Surrogate-model predictions

| Compound | System | Method | Binding energy for all-neutral constituents [eV] |
|---|---|---|---|
| wurtzite GaN | Ti_Ga substitution beside chlorine replacing a nitrogen atom | ML-predicted HSE06 | 0.54 |